Surrogate-model predictions for possibly hypothetical materials:

With ML-r²SCAN, we obtain for the amorphous HfO2–Al3Co interface, with 4.5 interfacial O atoms per nm² (remark: a learned potential made the glass; this method failed a lab check) an effective gate work function φm,eff of 3.6 eV.
Calculations on crystalline Ni3Y on amorphous Al2O3 with 4.5 O/nm² between them with ML-r²SCAN (remark: a learned potential made the glass; this method failed a lab check) yield an effective gate work function φm,eff of 4.0 eV.
With ML-r²SCAN, we obtain for the amorphous HfO2–HfTl interface (remark: a learned potential made the glass; this method failed a lab check) an effective gate work function φm,eff of 3.6 eV.
Calculations on the amorphous HfO2–crystalline MgZr interface, with 7 interfacial O atoms per nm² with ML-r²SCAN (remark: a learned potential made the glass; this method failed a lab check) yield an effective gate work function φm,eff of 3.4 eV.
Calculations on the amorphous ZrO2–crystalline Rh3Sr interface, with 4.5 interfacial O atoms per nm² with ML-r²SCAN (remark: a learned potential made the glass; this method failed a lab check) yield an effective gate work function φm,eff of 4.4 eV.
With ML-r²SCAN, we obtain for the amorphous Al2O3–BeTa interface (remark: a learned potential made the glass; this method failed a lab check) an effective gate work function φm,eff of 3.8 eV.
With ML-r²SCAN, we obtain for the amorphous HfO2–Ta3Rh interface (remark: a learned potential made the glass; this method failed a lab check) an effective gate work function φm,eff of 3.8 eV.
With ML-r²SCAN, we obtain for the amorphous HfO2–crystalline BiSc interface (remark: a learned potential made the glass; this method failed a lab check) an effective gate work function φm,eff of 3.5 eV.